According to ML-r2SCAN, KBa₄SiS₄ (Pban, No. 50) (at 300 K) has a lattice thermal conductivity κ_l in the absence of isotopic disorder of 2.11 W m-1 K-1. At the ML-r2SCAN+rVV10 level, Mg₃Ta₂ZnO₉ (C2/c, No. 15) shows a conduction-band effective mass of 2.09 m_0. According to ML-r2SCAN, SrZnCl₄ (I4₁/a, No. 88) has a conduction-band effective mass of 0.45 m_0. According to ML-r2SCAN+rVV10 with HSE06 band edges, orthorhombic SrGa₂Te₄(010)/zircon-type CaCrO₄(100) has a ΔE_v (SrGa₂Te₄ relative to CaCrO₄) of 3.41 eV. At the ML-r2SCAN level, Be₉Ga₁₀SbP₁₅ (Cm, No. 8) shows an optical permittivity ε_opt of 9.1. At the ML model of a dielectric-dependent hybrid with spin–orbit coupling level, β-Al0.5In0.25Ga1.25O3/β-Al1.5Ga0.5O3 on β-Al1.25In0.5Ga0.25O3(010) (remark: this method failed a lab check) shows a ΔE_c (β-Al₁.₅Ga₀.₅O₃ relative to β-Al₀.₅In₀.₂₅Ga₁.₂₅O₃) of 1.22 eV. At the ML-r2SCAN+rVV10 level, a Rb₂PuO₂Br₄(110) slab (C2/m, No. 12) shows a surface energy of 0.21 J/m2. At the ML-r2SCAN level, GdZn₂ (P6/mmm, No. 191) (remark: without LO-TO splitting) shows a top zone-centre optical mode of 188 cm⁻¹. At the ML-r2SCAN+rVV10 with HSE06 band edges level, an Os(0001)/Ga₂O₃(011̄2) (corundum structure) stack shows a barrier height Φ_Bn of 1.53 eV. According to ML-HSE06, TiWO₅ (C2/c, No. 15) has an E_form of -2.50 eV per atom. At the ML-r2SCAN+D3 level, La2SbTe3 (P-4m2) shows an estimated energy gap of 0.00 eV. At the ML-r2SCAN+rVV10 level, single-layer antimonene contacted by Ta(100) shows an unrelaxed separation energy per unit area of 4.82 J/m2. At the ML-HSE06 with spin–orbit coupling level, In0.125Ga0.875As/In0.25Al0.6875Ga0.0625As on In0.75Al0.25As(001) (remark: this method failed a lab check) shows a ΔE_c (In₀.₂₅Al₀.₆₈₇₅Ga₀.₀₆₂₅As relative to In₀.₁₂₅Ga₀.₈₇₅As) of 0.69 eV. According to ML-r2SCAN with HSE06's shift, glassy Hf₂₂Te₁₁.₃O₆₆.₇ (remark: a learned potential made the glass; this method failed a lab check) has an estimated Tauc gap of 4.04 eV. At the ML-r2SCAN level, the interface between IrV and amorphous HfO₂ (remark: a learned potential made the glass) shows an unrelaxed interfacial separation energy per unit area of 3.16 J/m2. According to ML-r2SCAN+rVV10, glassy Ga₂₂.₇In₇.₅Al₅.₁Sn₃.₉O₆₀.₈ (remark: a learned potential made the glass) has a per-atom formation energy of -2.08 eV per atom. At the ML-r2SCAN level, Ga₂PtZn₄ (Immm, No. 71) shows a ħω_p of 6.35 eV. At the ML-r2SCAN+rVV10 level, glassy Si₂₂.₃Zr₁₁O₆₆.₇ (remark: a learned potential made the glass) shows a mass density of 3.14 g/cm3. According to ML-r2SCAN, Tl₂Hg₃Te₄ (C2/c, No. 15) has an estimated energy gap of 1.07 eV. According to ML-r2SCAN, glassy Ba₂₂.₇B₁₂Zr₈.₂O₅₇.₁ (remark: a learned potential made the glass) has a DC dielectric constant of 13.7. According to ML-r2SCAN+rVV10, Pm-3m PrHg(110) on P21/c La2SiO5(100) (remark: this method failed a lab check) has a work per unit area to separate the interface into two free surfaces of 1.25 J/m2. According to ML-r2SCAN, the (010) surface of Ba3CaCu4O8 (Pmmm) (from the bulk band edges) has an ionisation energy of 4.61 eV. According to ML-r2SCAN+rVV10, RbTl₂ClF₂ (P2₁/m, No. 11) has a hole mass of 1.90 m_0. According to ML-r2SCAN+rVV10 with HSE06 band edges, R-3m Bi2Te3(0001) on R-3 ScCl3(0001) has a ΔE_v (Bi₂Te₃ relative to ScCl₃) of 3.59 eV. According to ML-r2SCAN+rVV10 with HSE06 band edges, tetragonal ZnF₂(101)/cubic La₂O₃(110) has a ΔE_v (ZnF₂ relative to La₂O₃) of -2.44 eV. According to ML-r2SCAN, NaLaO3 (R-3) has a high-frequency dielectric constant ε_∞ (r2SCAN) of 3.34. According to ML-r2SCAN, LaAu₅ (P6/mmm, No. 191) has an electrical resistivity at 300 K of 31.3 μΩ·cm. According to ML-r2SCAN+rVV10 with HSE06 band edges, Sb on S's site in SbAsS4 (P-1) (in the growth that favours it most) (remark: further charges may be stable) has a formation energy ΔE_f with the Fermi level at the center of the bandgap of 1.34 eV. According to ML-r2SCAN+rVV10, tetragonal BaTiO₃(100) with a hexagonal GaN(101̄0) overlayer (remark: this method failed a lab check) has a work per unit area to separate the interface into two free surfaces of 1.82 J/m2. At the ML-r2SCAN+rVV10 with HSE06 band edges level, rhombohedral CaCO₃(101̄4)/rhombohedral RbTmS₂(101̄4) (remark: 4f levels left out) shows a ΔE_v (CaCO₃ relative to RbTmS₂) of -2.14 eV. According to ML-r2SCAN, SrCaRh₂ (Amm2, No. 38) has an E_form of -0.29 eV per atom. At the ML-r2SCAN+U level, Ba₅Rh₅O₁₃F (Cc, No. 9) shows a compression modulus of 105 GPa.